{"formula": "InZnPd₄", "sg": "F-43m", "xc": "ML-r2SCAN", "intensity reflection coefficient at 633 nm [%]": 64.4}
{"formula": "Ca₅Er₂Sc₃Ge₅", "sg": "Amm2", "xc": "ML-r2SCAN", "intensity reflection coefficient at 450 nm [%]": 45.6}
{"formula": "GdLuTiO₅", "sg": "C2/c", "xc": "ML-r2SCAN", "magnetic moment [μB/atom]": 0.000}
{"formula": "Sc₂Nb₂Fe₇Si", "sg": "P3m1", "xc": "ML-r2SCAN", "imaginary part of the dielectric constant due to interband transitions at 1 eV": 48.6}
{"formula": "SnRu₂Y₂", "sg": "I4/mmm", "xc": "ML-r2SCAN", "stiffness coefficient c66 [GPa]": 61.2}
{"formula": "Tl₄SiS₄", "sg": "Cc", "xc": "ML-HSE06", "predicted direct gap Eg,dir with spin-orbit coupling included [eV]": 2.43}
{"formula": "C₁₂H₈AgCl₂O₄", "sg": "P2₁/c", "xc": "ML-r2SCAN+rVV10", "longitudinal speed of sound [km s⁻¹]": 3.51}
{"formula": "Ce₄Y₈Zn₉Pd₃", "sg": "Pmm2", "xc": "ML-r2SCAN", "unscreened Drude plasma frequency ħω_p [eV]": 2.10}